Estimates for ideal, clean interfaces

estimated r2SCAN+rVV10 run on MnAs(101̄0) (P6₃/mmc) with a HoMg(100) (Pm3̄m) overlayer finished: work of separation (WoS) = 2.67 J/m2
estimated r2SCAN+rVV10 run on Al(001) on MoSi-ended Mo3Si(001) (A15 structure) (remark: this method has passed no lab check, and failed one on pairs that react) finished: interfacial cleavage energy = 2.96 J/m2
estimated r2SCAN+rVV10 run on CaMg₂N₂(0001) (P3̄m1) with a TaIr₃(111) (Pm3̄m) overlayer (remark: this method failed a lab check: work of separation) finished: work of separation (WoS) = 2 J/m2
estimated r2SCAN+rVV10 run on CuGaS₂(110) (I4̄2d) with a TiTe₂(0001) (P3̄m1) overlayer (remark: this method failed a lab check: work of separation) finished: work of separation (WoS) = 0.23 J/m2
estimated r2SCAN+rVV10 run on P4/mmm CoPt(100) on P4/mbm Mo3B2(110) finished: work of separation (WoS) = 5.03 J/m2
estimated r2SCAN+rVV10 run on AlAs(110) (F4̄3m) with a TiW(111) (Fd3̄m) [bcc (111)] overlayer (remark: this method failed a lab check: work of separation) finished: work of separation (WoS) = 3.23 J/m2
estimated r2SCAN+rVV10 run on Zn(0001) on B-ended YB2(0001) (aluminium diboride structure) (remark: this method has passed no lab check, and failed one on pairs that react) finished: interfacial cleavage energy = 2.75 J/m2
estimated r2SCAN+rVV10 run on YSi(111) (Cmcm) with a PtGe(001) (Pnma) overlayer finished: work of separation (WoS) = 2.21 J/m2